Estimates for ideal, clean interfaces

surrogate r2SCAN+rVV10 gives a film of NiSi<sub>2</sub> (110) [Fm-3m] on Rh<sub>2</sub>P (100) [Fm-3m] a work of separation of 4.4 J/m². surrogate r2SCAN+rVV10 gives a film of TiGe<sub>2</sub> (111) [Fddd] on NbAs (001) [I4<sub>1</sub>md] a work of separation of 3.5 J/m². surrogate r2SCAN+rVV10 predicts that P63/mmc Re(10-10) on P63/mmc InSe(0001) (remark: this method failed a lab check: work of separation) has a work of separation of 1.6 J/m². surrogate r2SCAN+rVV10 predicts that a film of Rh<sub>2</sub>P (110) [Fm-3m] on NdAlO<sub>3</sub> (10-14) [R-3c] (remark: this method failed a lab check: work of separation) has a work of separation of 1.4 J/m². surrogate r2SCAN+rVV10 predicts that a film of Ni<sub>3</sub>Sn<sub>4</sub> (100) [C2/m] on Hf<sub>2</sub>Ge (101) [I4/mcm] has a work of separation of 3.3 J/m². surrogate r2SCAN+rVV10 gives a film of Cu (110) [Fm-3m] on Ca<sub>2</sub>Ge (001) [Pnma] (remark: this method failed a lab check: work of separation) a work of separation of 1.8 J/m². surrogate r2SCAN+rVV10 gives a film of AgScO<sub>2</sub> (01-12) [R-3m] on NaHoS<sub>2</sub> (10-11) [R-3m] a work of separation of 1 J/m². surrogate r2SCAN+rVV10 predicts that a film of Bi (0001) [R-3m] on NdHg (100) [Pm-3m] has a work of separation of 1.7 J/m². surrogate r2SCAN+rVV10 gives I4/mmm Pt2Si(112) on Pbca PdSe2(001) (remark: this method failed a lab check: work of separation) a work of separation of 1.1 J/m². surrogate r2SCAN+rVV10 predicts that a film of HfO<sub>2</sub> (010) [Pbca] on ZrO<sub>2</sub> (110) [Fm-3m] has a work of separation of 2.3 J/m². surrogate r2SCAN+rVV10 predicts that a film of VB<sub>2</sub> (10-12) [P6/mmm] on Pt (110) [Fm-3m] has a work of separation of 5 J/m². surrogate r2SCAN+rVV10 predicts that C2/c Cu6Sn5(100) on Fd-3m LaNi2(110) has a work of separation of 2.7 J/m². surrogate r2SCAN+rVV10 gives a film of Ni<sub>3</sub>Ge (111) [Pm-3m] on FeNi<sub>3</sub> (111) [Pm-3m] a work of separation of 4.6 J/m². surrogate r2SCAN+rVV10 predicts that a film of Ta<sub>5</sub>B<sub>6</sub> (010) [Cmmm] on MoS<sub>2</sub> (0001) [P6<sub>3</sub>/mmc] (remark: this method failed a lab check: work of separation) has a work of separation of 0.5 J/m². surrogate r2SCAN+rVV10 predicts that P-3m1 SiTe2(0001) on Fm-3m CdO(100) (remark: this method failed a lab check: work of separation) has a work of separation of 0.5 J/m². surrogate r2SCAN+rVV10 predicts that a film of YbHg (110) [Pm-3m] on Ni<sub>3</sub>S<sub>2</sub> (10-11) [R32] has a work of separation of 2 J/m². surrogate r2SCAN+rVV10 predicts that a film of Zr<sub>3</sub>GeO<sub>8</sub> (001) [I-42m] on ZrO<sub>2</sub> (110) [Pca2<sub>1</sub>] has a work of separation of 2.1 J/m². surrogate r2SCAN+rVV10 predicts that a film of TiAl<sub>3</sub> (112) [I4/mmm] on GeSe (001) [Pnma] (remark: this method failed a lab check: work of separation) has a work of separation of 1.1 J/m². surrogate r2SCAN+rVV10 gives a film of MgB<sub>2</sub> (10-10) [P6/mmm] on MgPd (100) [Pm-3m] a work of separation of 3.2 J/m². surrogate r2SCAN+rVV10 predicts that Sc(0001) on NiGe(210) (MnP structure) (remark: this method has passed no lab check, and failed one on pairs that react) has a work of separation of 3.2 J/m². surrogate r2SCAN+rVV10 predicts that a film of Ti<sub>2</sub>GaC (0001) [P6<sub>3</sub>/mmc] on Zr<sub>2</sub>N<sub>2</sub>S (0001) [P6<sub>3</sub>/mmc] (remark: this method failed a lab check: work of separation) has a work of separation of 3.7 J/m². surrogate r2SCAN+rVV10 predicts that a film of Nb<sub>3</sub>Ge (111) [Pm-3n] on Sb<sub>2</sub>Te<sub>3</sub> (0001) [R-3m] (remark: this method failed a lab check: work of separation) has a work of separation of 2.4 J/m². surrogate r2SCAN+rVV10 gives a film of VB<sub>2</sub> (10-12) [P6/mmm] on TaMoN (001) [P4/nmm] a work of separation of 3.3 J/m². surrogate r2SCAN+rVV10 predicts that a film of VRh<sub>3</sub> (100) [Pm-3m] on InBi (001) [P4/nmm] has a work of separation of 2.7 J/m².